In place of calculations or measurements, all entries below give a machine-learned model's estimate of what the named method would yield. Some random noise has been added.

The ML-predicted HSE06 value of the attachment energy (one extra neutral interstitial joining a neutral cluster, positive if bound) for interstitial hydrogen attached to a single Se2V defect in diamond-cubic Ge (Fd-3m) is 2.1 eV.
Density functional theory with ML-predicted HSE06 puts the complex binding energy (positive if bound) for neutral pair from neutral constituents for a pair made of an oxygen interstitial and a vanadium substitutional on germanium in zinc-blende Si0.5Ge0.5 (atomically ordered alloy) at 2.2 eV.
ML-predicted HSE06 predicts the binding energy Eb (neutral pair from neutral constituents, positive = bound) for Te on Si's site next to interstitial Zn in diamond cubic Si (Fd-3m) to be 0.2 eV.
The short answer is that the ML-predicted HSE06 incremental binding energy (separate cluster and interstitial minus the combined complex, all neutral) for fluorine at an interstitial site held at a monovacancy with two Bi substituted in its first shell in diamond-cubic Ge (Fd-3m) is about 1.52 eV.
